Output of a DFT surrogate for real and hypothetical materials:

We ran ML-r2SCAN+U+rVV10 on V3TeCl7 (space group P3m1, no. 156) and found that its m_h* is 8.3 m₀. When ZnSb2 (space group I213) is calculated with ML-r2SCAN meta-GGA, the electron effective mass is 0.232 m₀. We ran ML-r2SCAN meta-GGA on an isolated Ru solute atom in V (space group Pm-3n, no. 223) and found that its dissolution energy from the elemental solute is -1.08 eV. When amorphous 34.2Ta2O5–61.7SiO2–4TeO2 (mol%) is calculated with ML-r2SCAN with HSE06's shift (remark: a learned potential made the glass; this method failed a lab check), the predicted Tauc gap energy E_T is 4.95 eV.